The following values are all machine-learning estimates of the named functional's results, rather than calculations or measurements. Some random noise has been added.

Density functional theory with ML-r2SCAN puts the interface segregation energy (lowest-energy interface site minus semiconductor bulk site) for the Se_Si substitutional defect at the buried interface of amorphous Al0.6Nd0.4O1.5-covered Si(001) (remark: an idealized interface; a learned potential made the glass) at -0.8 eV.
We consider the B_i defect at the interface that Si(001) forms with Ni3Sn4 (relaxed from COD 2106093) (remark: an idealized interface), for which the ML-r2SCAN segregation energy (negative when the best interface site is more stable than a site inside the semiconductor) is -2.49 eV.
What does ML-r2SCAN give for the segregation energy (best interface site versus semiconductor bulk, negative values favour pile-up) of one Al atom in place of a host Si atom at the plane of contact between Hf3Si2 and Si(111) (remark: an idealized interface)? -0.96 eV.
The bulk-to-interface segregation energy that ML-r2SCAN assigns to Sb substituting for Si located at the Si(110)/In boundary (remark: an idealized interface) is -1.1 eV.
In the ML-r2SCAN description of an interstitial Mo atom at an interface site in the Ni3Si/Ge(110) stack (remark: an idealized interface), the dopant segregation energy (positive if the dopant prefers the semiconductor interior to every interface site) is -2.60 eV.
